Machine-learning estimates for materials that may not exist.

crystal; space group; case; method; lattice thermal conductivity (kL) [W/(m K)]
hexagonal Ta7GdO19; P-6c2; absolute temperature 300 K; ML-DFT (r2SCAN); 2.09